Machine-learning estimates:

When thulium phosphate(001) in I41/amd is calculated with ML-r2SCAN+rVV10 (remark: 4f levels left out), the ionization energy is 7.6 eV.

We ran an ML model of a learned potential on amorphous La80Si20 oxide and found that its density is 5.6 g/cm³.